Estimates, from a fitted model

For each compound: ML-estimated electrical resistivity [μΩ-cm]; ML-estimated Vickers hardness [gigapascals]; ML-estimated shear modulus [gigapascals]; ML-estimated Debye temperature [K]
Nb1 Sb2 Zr1 [#62] = 137, 4.14, 56, 293
Co2MnSn0.9Sb0.1 = 27.7, 6.2, 78, 372
Cu2AgAl [Fm-3m] = 5.3, 2.75, 39.9, 285
As3 Ce1 V1 [#57] = 180, 4.87, 48.3, 277
Mo2GeC = 38.9, 4.90, 104, 433
Ni3 Pr4 Pt10 = 52, 4.37, 59, 248
Na0.96Li0.04 = 6.8, 0.087, 2.17, 161
Nd0.9Pr0.1Zn11 = 26.7, 4.56, 54, 357
Co2 Dy1 Ge1 = 63, 7.4, 67, 351
Si6 Y1 = 76, 8.3, 53, 504
Mn0.08Ni0.92 = 10.4, 1.68, 86, 447
ErRh4CoGe2 = 87, 6.0, 66, 307
Ag1 Nb4 Ni1 = 64, 6.8, 65, 319
Pd3 Y7 = 161, 2.42, 16.8, 200
BaFeNiP2 = 65, 5.7, 48.9, 352
GdO0.3Sb2.7As = 185, 2.78, 29.3, 213